Estimated by a model fitted to DFT

Cmcm NbB(010) on R-3m AgInO2(01-12) / ML-predicted r²SCAN+rVV10 (remark: this method failed a lab check: work of separation) / ideal work of separation: 2.65 J/m²
film of orthorhombic TlI (010) on tetragonal AgYTe<sub>2</sub> (101) / ML-predicted r²SCAN+rVV10 / ideal work of separation: 0.41 J/m²
film of CrB-type NiB (010) on orthorhombic CuTe (001) / ML-predicted r²SCAN+rVV10 / ideal work of separation: 0.76 J/m²
film of orthorhombic Mo<sub>2</sub>C (010) on fcc Pd (110) / ML-predicted r²SCAN+rVV10 / ideal work of separation: 4.35 J/m²
film of trigonal Sc<sub>2</sub>C (0001) on hexagonal SrPd<sub>5</sub> (10-10) / ML-predicted r²SCAN+rVV10 / ideal work of separation: 4.2 J/m²
film of cubic SnF<sub>3</sub> (100) on cubic CdSe (100) / ML-predicted r²SCAN+rVV10 / ideal work of separation: 0.48 J/m²
I4/mmm WSi2(001) on I4/mmm NbGa3(001) / ML-predicted r²SCAN+rVV10 / ideal work of separation: 3.18 J/m²
I41/a BaMoO4(101) on Fm-3m PbF2(111) / ML-predicted r²SCAN+rVV10 / ideal work of separation: 0.48 J/m²
film of cubic HfN (100) on cubic NaBr (100) / ML-predicted r²SCAN+rVV10 (remark: this method failed a lab check: work of separation) / ideal work of separation: 0.45 J/m²
film of tetragonal YSi<sub>2</sub> (001) on tetragonal LaCuOSe (102) / ML-predicted r²SCAN+rVV10 (remark: this method failed a lab check: work of separation) / ideal work of separation: 1.33 J/m²
film of AlB2-type YSi<sub>2</sub> (11-20) on cubic Ir (111) / ML-predicted r²SCAN+rVV10 / ideal work of separation: 3.89 J/m²
film of hexagonal Co (10-10) on orthorhombic HfGeTe<sub>4</sub> (010) / ML-predicted r²SCAN+rVV10 (remark: this method failed a lab check: work of separation) / ideal work of separation: 1.19 J/m²